Estimated by a model fitted to DFT

Fm-3m Ni(110) on Fd-3m Bi2Ru2O7(100) | estimated r2SCAN+rVV10 | work of separation per unit area 2.13 J m⁻²
Pm-3m MgAu(110) on P4/nmm TmOI(001) | estimated r2SCAN+rVV10 (remark: this method failed a lab check: work of separation) | work of separation per unit area 0.49 J m⁻²
Fm-3m LaMg3(110) on P63/mmc BaAgP(10-10) | estimated r2SCAN+rVV10 (remark: this method failed a lab check: work of separation) | work of separation per unit area 1.2 J m⁻²
tetragonal dimolybdenum nitride (100)/orthorhombic Pd3Te2 (110) stack | estimated r2SCAN+rVV10 | work of separation per unit area 2.48 J m⁻²
face-centered cubic palladium (110)/rhombohedral perovskite LaCuO3 (10-14) stack | estimated r2SCAN+rVV10 | work of separation per unit area 2.24 J m⁻²
K(110) on GaPO4(01−12) (berlinite structure) | estimated r2SCAN+rVV10 (remark: this method failed a lab check: a work of adhesion's change between two substrates) | interface separation energy 1.57 J m⁻²
CsCl-type HoRh (110)/hexagonal Hf5Al3N (10-10) stack | estimated r2SCAN+rVV10 | work of separation per unit area 3.24 J m⁻²
hexagonal technetium (0001)/tetragonal zinc fluoride (101) stack | estimated r2SCAN+rVV10 (remark: this method failed a lab check: work of separation) | work of separation per unit area 1.29 J m⁻²
hexagonal cobalt (10-11)/body-centered cubic tantalum (111) stack | estimated r2SCAN+rVV10 | work of separation per unit area 4.43 J m⁻²
cubic Co2MnGa (100)/rhombohedral PdCoO2 (01-15) stack | estimated r2SCAN+rVV10 | work of separation per unit area 3.86 J m⁻²
orthorhombic IrGe (011)/tetragonal Y2BiO2 (101) stack | estimated r2SCAN+rVV10 | work of separation per unit area 1.5 J m⁻²
tetragonal V3B2 (201)/cubic MgAg (110) stack | estimated r2SCAN+rVV10 | work of separation per unit area 2.83 J m⁻²